Rough figures, taken from calculations and perturbed at random

2H-aluminum nitride, magnesium–magnesium complex (Mg(Al)–Mg(Al)); approximate DFT-HSE06; binding energy (positive if they attract) (Mg_Al(0) + Mg_Al(0) → Mg_Al–Mg_Al(0)): 0.34 eV
4H-SiC (space group P63mc), P on Si's site next to S on C's site; approximate DFT-HSE06; binding energy (positive if they attract) (P_Si(+1) + S_C(+2) → P_Si–S_C(+3)): -1.55 eV
rock-salt titanium nitride, titanium-vacancy-assisted migration of titanium-site gallium; approximate DFT-r2SCAN (remark: The lowest form has the vacancy as far from the guest as the definition allows, so they may repel, and be kept together only by the definition); migration barrier (in all three dimensions): 3.81 eV
zinc-blende GaP (space group F-43m), Zn on Ga's site next to a vacancy of Ga; approximate DFT-HSE06 (remark: Zn_Ga–v_Ga can rearrange into a lower defect; v_Ga can rearrange into a lower defect); binding energy (positive if they attract) (Zn_Ga(-1) + v_Ga(-3) → Zn_Ga–v_Ga(-4)): -1.21 eV
h-BN (space group P63/mmc), Al on B's site next to B on N's site; approximate DFT-HSE06; binding energy (positive if they attract) (Al_B(0) + B_N(0) → Al_B–B_N(0)): 0.58 eV
monoclinic ZrO2 (space group P21/c), Sc on Zr's site next to Y on Zr's site; approximate DFT-HSE06; binding energy (positive if they attract) (Sc_Zr(-1) + Y_Zr(-1) → Sc_Zr–Y_Zr(-2)): -0.09 eV
Al2O3 (space group R-3c), N migration by the vacancy mechanism, corundum, on O's site, paired with a vacancy of O, charge +1; approximate DFT-HSE06; migration barrier (in all three dimensions): 2.42 eV
diamond cubic Si (space group Fd-3m), Al on Si's site next to Ge on Si's site; approximate DFT-HSE06; binding energy (positive if they attract) (between neutral defects): 0.18 eV
wurtzite zinc oxide (space group P63mc), lithium–tin complex (Li(Zn)–Sn(Zn)); approximate DFT-HSE06 (remark: at or just beyond a band edge in HSE06); transition level above valence band (+1/0): 2.9 eV
HfZrO4 (HZO) (space group Pc), nitrogen–titanium complex (N(O)–Ti(Hf)), an ordered alloy; approximate DFT-HSE06; transition level above valence band (+3/+1): 2.44 eV
hexagonal La2O3 (space group P-3m1), Al on La's site next to Y on La's site; approximate DFT-HSE06 (remark: the host may rearrange around Al_La–Y_La(+1)); transition level above valence band (+1/0): 0.78 eV
zinc-blende gallium antimonide, gallium–tellurium complex (Ga(Sb)–Te(Sb)); approximate DFT-HSE06; binding energy (positive if they attract) (Ga_Sb(-2) + Te_Sb(+1) → Ga_Sb–Te_Sb(-1)): 0.51 eV
alpha-quartz silica, aluminum–sulfur complex (Al(Si)–S(O)); approximate DFT-HSE06; binding energy (positive if they attract) (Fermi level at mid-gap): 0 eV
cubic scandia (space group Ia-3), vacancy–hydrogen complex (Va(Sc)–H(i)); approximate DFT-HSE06 (remark: the host may rearrange around v_Sc–H_i(+2); the host may rearrange around v_Sc(+1)); binding energy (positive if they attract) (v_Sc(+1) + H_i(+1) → v_Sc–H_i(+2)): 0.6 eV
rhombohedral yttrium oxyfluoride, Zr(i) migration, doubly positive, unpaired electrons: 2; approximate DFT-HSE06 (remark: In r2SCAN the search met a form with two or more host atoms on other elements' sites, 4.4 eV under the path's top; If the spin changes on the way, to 0 unpaired electrons, the barrier in r2SCAN could be as low as 4.44 eV; If the spin changes on the way, to 0 unpaired electrons, the barrier in HSE06 could be as low as 4.43 eV); migration barrier (within the (0 0 1) plane): 4.86 eV
wurtzite gallium nitride (space group P63mc), zinc–vacancy complex (Zn(Ga)–Va(N)); approximate DFT-HSE06; binding energy (positive if they attract) (between neutral defects): 3.87 eV
HfSiO4 (space group I41/amd), vacancy of O next to interstitial H; approximate DFT-HSE06; binding energy (positive if they attract) (v_O(-2) + H_i(-1) → v_O–H_i(-3)): 0.36 eV
CuAu-type InGaAs2, arsenic–gallium divacancy (Va(As)–Va(Ga)), an ordered alloy; approximate DFT-HSE06 (remark: at or just beyond a band edge in HSE06); transition level above valence band (+1/0): 0.14 eV
rutile germania, silicon–vacancy complex (Si(Ge)–Va(Ge)); approximate DFT-HSE06 (remark: Si_Ge–v_Ge(+2) can rearrange into a lower defect; the host may rearrange around Si_Ge–v_Ge(0); Si_Ge–v_Ge can rearrange into a lower defect); transition level above valence band (+2/0): 0.23 eV
rock-salt magnesium oxide, fluorine–gallium complex (F(O)–Ga(Mg)); approximate DFT-HSE06; binding energy (positive if they attract) (Fermi level at mid-gap): -0.31 eV
cubic gallium arsenide, boron–zinc complex (B(Ga)–Zn(Ga)); approximate DFT-HSE06; binding energy (positive if they attract) (Fermi level at mid-gap): 0.21 eV
rhombohedral perovskite LAO, magnesium–silicon complex (Mg(Al)–Si(Al)); approximate DFT-HSE06; binding energy (positive if they attract) (Mg_Al(-1) + Si_Al(+1) → Mg_Al–Si_Al(0)): 0.67 eV
cubic yttria (space group Ia-3), silicon–vacancy complex (Si(Y)–Va(O)); approximate DFT-HSE06 (remark: some electrons of Si_Y(-2) may be the host's own); binding energy (positive if they attract) (Si_Y(-2) + v_O(-1) → Si_Y–v_O(-3)): 1.68 eV
zircon-type ZrSiO4, Ca(i) migration, doubly positive; approximate DFT-HSE06; migration barrier (along [0 0 1]): 0.1 eV
monoclinic hafnia (space group P21/c), magnesium–strontium complex (Mg(Hf)–Sr(Hf)); approximate DFT-HSE06 (remark: the host may rearrange around Mg_Hf–Sr_Hf(0); the host may rearrange around Sr_Hf(0)); binding energy (positive if they attract) (between neutral defects): 1.52 eV
beta-gallium(III) oxide, lithium–silicon complex (Li(Ga)–Si(Ga)); approximate DFT-HSE06; binding energy (positive if they attract) (Fermi level at mid-gap): 1.11 eV
beta-silicon nitride (space group P63/m), aluminum–hydrogen complex (Al(Si)–H(i)); approximate DFT-HSE06; transition level above valence band (0/-2): 3.91 eV
wurtzite BeO (space group P63mc), F on O's site next to Li on Be's site; approximate DFT-HSE06; binding energy (positive if they attract) (between neutral defects): 9.17 eV
2H-molybdenum disulphide (space group P63/mmc), fluorine–niobium complex (F(S)–Nb(Mo)); approximate DFT-HSE06; binding energy (positive if they attract) (between neutral defects): 2.18 eV
WSe2 (space group P63/mmc), O migration by the interstitial mechanism, bulk 2H, charge 0; approximate DFT-r2SCAN; migration barrier (within the (0 0 1) plane): 1.72 eV
InGaZnO4 (IGZO) (space group P2/m), aluminum–oxygen complex (Al(Ga)–O(i)), an ordered alloy; approximate DFT-HSE06; binding energy (positive if they attract) (Al_Ga(0) + O_i(0) → Al_Ga–O_i(0)): -0.18 eV
2H-WS2 (space group P63/mmc), O on S's site next to a vacancy of W; approximate DFT-HSE06; binding energy (positive if they attract) (between neutral defects): 0.83 eV